# Predictions of a model fitted to DFT

With an ML model of a dielectric-dependent hybrid with spin–orbit coupling, we obtain for the β-Al0.25In0.5Ga1.25O3–β-(InxGa1−x)2O3 (x = 0.25) heterointerface (substrate: β-Ga2O3(001)) (remark: this method failed a lab check) a conduction band discontinuity ΔE_c (positive if higher in the second layer) of -0.14 eV.
With ML-r²SCAN, we obtain for Ni3RhPt4 (I4/mmm) a predicted E_gap of 0.00 eV.